Rough figures, taken from calculations and perturbed at random.

For the solute-vacancy binding energy (positive when binding is favorable) for diffusion of Rh-site Ag via Rh vacancies in Rh, the approximate r2SCAN value is 0.1 eV.
For diffusion of W-site Mo via W vacancies in W, the solute-vacancy binding energy (positive when binding is favorable) at the approximate r2SCAN level of theory is about 0.1 eV.
Next is Pd migration by the vacancy mechanism in Nb (Im-3m, bcc, on Nb's site, paired with a vacancy of Nb), where approximate r2SCAN puts the solute-vacancy binding energy (positive when binding is favorable) at about 0.26 eV.
Density functional theory with approximate r2SCAN puts the solute-vacancy binding energy (positive when binding is favorable) for diffusion of Ni-site Au via Ni vacancies in Ni at about 0.3 eV.
For diffusion of Ag-site Au via Ag vacancies in Ag, the solute-vacancy binding energy (positive when binding is favorable) at the approximate r2SCAN level of theory is 0.07 eV.
The approximate r2SCAN value of the solute-vacancy binding energy (positive when binding is favorable) for diffusion of W-site Re via W vacancies in W (remark: The final single points moved r2SCAN's barrier by +0.27 eV, so it depends on the k-points, or on which electronic state a run finds) is about 0.2 eV.
The approximate r2SCAN solute-vacancy binding energy (positive when binding is favorable) for Mo migration by the vacancy mechanism in Ni (Fm-3m, fcc, on Ni's site, paired with a vacancy of Ni) is about 0.02 eV.
The approximate r2SCAN result for the solute-vacancy binding energy (positive when binding is favorable) of diffusion of Pt-site Ti via Pt vacancies in Pt (remark: The lowest form has the vacancy as far from the guest as the definition allows, so they may repel, and be kept together only by the definition) is 0.0 eV.
